Estimates, from a fitted model

Columns: ML-estimated band gap E_g [eV]; ML-estimated bulk modulus K [GPa]; ML-estimated melting point T_m [K]
P42/mnm ZnTa1.3Nb0.7O6 3.7 193 1744
Ag2ZnSi0.41Ge0.59Se4 1.8 53 1081
Sb2Se2.8S0.2 1.2 29.4 822
Rh2Si3Se3 1.0 130 1495
Cs4TiSe8 1.4 16.7 912
Ba0.6Zn0.5Te0.5Se0.4 2.1 36.0 1437
Sr2B6O11 7.0 72 1385
KNiI3 1.5 16.0 842
As0.88N0.12 0.9 39.2 750
NaSnHS3 2.7 17.6 660
NaCs2InBr6 3.5 18.2 874
I4_1/a BaCa(MoO4)2 4.5 64 1688
HgAl1.98Ga0.02S4 3.2 48.3 1392
Ca3Y6SnSe14 1.9 57 1628
Rb4SeI4Br4 1.8 11.9 604
Sm2MnZnO6 2.2 174 1833